Estimated by a model fitted to DFT

Compound & Space group & System & Functional & Remark & Result \\
\hline
MgO & Fm-3m & bromine replacing an oxygen atom paired with gallium on the magnesium site & estimated HSE06 & shallow levels aren't counted & 0/-2 charge-state transition energy above the VBM 6.51 eV \\
diamond cubic Si & Fd-3m & Se substituting for Si directly beside the Pd-on-Si substitution & ML-predicted HSE06 & shallow levels aren't counted & position of the +1/0 level above the VBM 0.71 eV \\
wurtzite GaN & P63mc & N atom at an interstitial site beside Y in place of one Ga atom & ML-HSE06 & - & pair binding energy (Y_Ga(0) + N_i(+1) → Y_Ga–N_i(+1)) 0.03 eV \\
SiC & F-43m & vacancy-mediated In_Si (V_Si partner) in the -2 charge state, 3C & estimated HSE06 & - & activation energy for migration 4.19 eV \\
tungstenite (WS2) & P63/mmc & Mo_W-C_i complex & ML-estimated HSE06 & - & binding energy (positive if they attract) (between neutral defects) 0.29 eV \\
zinc-blende GaAs & F-43m & Re-on-Ga substitution with Si at a site normally held by As as its nearest neighbour & ML-estimated HSE06 & - & binding energy (positive if they attract) (Re_Ga(+2) + Si_As(-1) → Re_Ga–Si_As(+1)) 0.9 eV \\
monoclinic HfO2 & - & Be at a Hf site next to Zr replacing a Hf atom & surrogate HSE06 & - & charge-neutral pair binding energy 0.14 eV \\
zinc-blende ZnSe & - & Br on the Se site paired with a Se vacancy [+1] & ML-r2SCAN & - & migration barrier 2.23 eV \\
HfZrO4 & Pc & Li_Hf-Li_Zr complex, an ordered alloy & surrogate HSE06 & - & binding energy of the -2 complex 1.34 eV \\
germanium & - & Te_Ge substitution paired with a missing germanium atom & ML-predicted HSE06 & shallow levels aren't counted & location of ε(0/-1) above the valence band edge 0.23 eV \\
β-Ga2O3 & - & substitutional In on the Ga site next to substitutional Li on the Ga site & ML-HSE06 & - & binding energy of the pair in charge state -2 0.04 eV \\
α-Al2O3 & - & vacancy on the Al sublattice in the first coordination shell of the Al vacancy & ML-predicted HSE06 & shallow levels aren't counted & transition level above valence band (+3/+2) 0.12 eV \\
BAs & F-43m & interstitial Ta diffusion, zinc-blende, charge +3 & ML-estimated r2SCAN & - & energy barrier for diffusion (excluding formation) 2.53 eV \\
beta-Si3N4 & P63/m & Be interstitial beside substitutional Ge on the Si sublattice & ML-HSE06 & shallow levels aren't counted & +2/0 thermodynamic level (from VBM) 2.65 eV \\
In0.5Ga0.5As, with In and Ga in alternate (001) planes (the real alloy is mostly random) & - & Lu occupying one In site in the first coordination shell of Fe on the Ga sublattice & ML-predicted HSE06 & shallow levels aren't counted & 0/-1 ionization level above the VBM 0.38 eV \\
wurtzite AlN & P63mc & interstitial C next to interstitial Cl & ML-predicted HSE06 & - & binding energy (positive if they attract) (between neutral defects) 1.9 eV \\